Approximate values from a learned model for known or invented materials (not simulated directly)

crystal	space group	method	electron effective mass along c [mₑ]
RbGdSe2	R-3m	ML-r²SCAN+rVV10	0.74